Estimated by a model fitted to DFT

estimated HSE06 predicts that F in place of one O atom beside a B atom occupying a Zr site in monoclinic ZrO2 has a binding energy (positive if they attract) (B_Zr(-2) + F_O(0) → B_Zr–F_O(-2)) of 1.03 eV.
estimated HSE06 predicts that vanadium at an interstitial site next to a substitutional iron impurity at the aluminum site in corundum (aluminum(III) oxide) (remark: shallow levels aren't counted) has a (−/2−) level relative to the valence band maximum of 7.35 eV.
ML-predicted HSE06 predicts that a complex of Mn substituting for Ga and P at a N site in hexagonal GaN has a neutral binding energy of 0.64 eV.
ML-HSE06 gives a H_i interstitial beside an In_Al substitution in rhombohedral perovskite LaAlO3 (remark: shallow levels aren't counted) a distance of the +2/+1 level below the conduction band of 5.27 eV.
ML-HSE06 predicts that Fe at a site normally held by Zn immediately neighbouring the Zn monovacancy in wurtzite ZnO (P63mc) has a neutral binding energy of 2.18 eV.
ML-estimated r2SCAN predicts that Ca_Si with a neighbouring V_Si in the -4 charge state in SiC (4H) has a hopping barrier for long-range diffusion of 3.6 eV.
estimated HSE06 gives Al in place of one Cd atom next to In at a Cd site in zinc-blende CdTe a binding energy (positive if they attract) (Al_Cd(+1) + In_Cd(+1) → Al_Cd–In_Cd(+2)) of -0.21 eV.
ML-estimated HSE06 predicts that a nearest-neighbor pair of a hydrogen interstitial and titanium substituting for zinc in zinc-blende ZnS has an energy released by the reaction Ti_Zn(0) + H_i(-1) → Ti_Zn–H_i(-1) of 0.47 eV.
ML-estimated HSE06 gives the N-on-B substitution with the W_B substitutional defect as its nearest neighbour in bulk hexagonal BN (remark: shallow levels aren't counted) a (-1/-2) level measured from the valence band maximum of 5.41 eV.
estimated r2SCAN gives the S interstitial in charge state 0 in CaF2 (fluorite-type) a diffusion barrier of 0.57 eV.
ML-estimated HSE06 predicts that the Zn_Sn-Zr_Sn complex in rutile SnO2 has a fixed-charge binding energy (q = +2) of 0.32 eV.
ML-HSE06 gives substitutional Ti on the Hf site adjacent to one Re atom in place of a host Hf atom in monoclinic HfO2 (P21/c) a Fermi-level-dependent binding energy at the conduction band's bottom of -0.71 eV.
surrogate HSE06 predicts that a complex of a Na_Ga substitution and a C atom at an interstitial site in β-Ga2O3 has a Fermi-level-dependent binding energy at mid-gap of 2.33 eV.
ML-HSE06 predicts that the nearest-neighbour configuration of the Mg_Zn substitutional defect and the S-on-O substitution in InGaZnO4 (P2/m) (an ordered alloy) has a reaction energy gain for Mg_Zn(0) + S_O(0) → Mg_Zn–S_O(0) of -0.2 eV.
ML-estimated HSE06 gives the 1NN complex of one As atom in place of a host Si atom with a single Cu interstitial in zircon, ZrSiO4 (remark: shallow levels aren't counted) a location of ε(+3/+2) above the valence band edge of 1.64 eV.
estimated HSE06 gives one Ta atom in place of a host In atom as a nearest neighbour of substitutional B on the Ga site in CuAu-I ordered InGaAs2 (P-4m2) (an ordered alloy) an energy released by the reaction B_Ga(0) + Ta_In(+2) → B_Ga–Ta_In(+2) of -0.07 eV.
ML-estimated HSE06 gives the nearest-neighbour configuration of the F-on-O substitution and Ti occupying one Zr site in HfZrO4 (Pc) (an ordered alloy) a binding energy of the complex formed via F_O(+1) + Ti_Zr(-1) → F_O–Ti_Zr(0) of 0.45 eV.
ML-estimated HSE06 gives the Sc_Ge substitutional defect in the first coordination shell of one Al atom in place of a host Si atom in zinc-blende SiGe (F-43m) (an ordered alloy) a stabilization energy of the pair in Al_Si(-1) + Sc_Ge(-1) → Al_Si–Sc_Ge(-2) of -0.58 eV.
surrogate HSE06 predicts that the F_O-P_O complex in quartz (SiO2) (P3221) has an energy gain upon F_O(+1) + P_O(0) → F_O–P_O(+1) of 0.97 eV.
surrogate r2SCAN predicts that As substituting O and migrating via a O vacancy in the +1 charge state in Y2O3 (Ia-3) (bixbyite) has a diffusion barrier of 2.23 eV.
surrogate HSE06 predicts that a Hf_W substitution next to a V_S vacancy in 2H-WS2 (P63/mmc) has a pair binding energy for a Fermi level at mid-gap of 0.3 eV.
surrogate HSE06 gives a complex of C replacing a Mo atom and N substituting for S in bulk 2H-MoS2 a Fermi-level-dependent binding energy at mid-gap of 0 eV.
surrogate HSE06 gives C on Si's site next to Mg on Si's site in β-Si3N4 a binding energy at E_F = the conduction band's bottom of -1.77 eV.
estimated HSE06 predicts that Si replacing a C atom next to a Cu interstitial in diamond has a binding energy in the neutral charge state of 0.18 eV.